Learned estimates of DFT results (not simulated directly):

hexagonal ZrZnIn (P63/mmc)
functional: ML-r2SCAN
predicted energy band gap: 0.00 eV

hexagonal Ti2MoRu (P-6m2)
functional: ML-r2SCAN
predicted energy band gap: 0.00 eV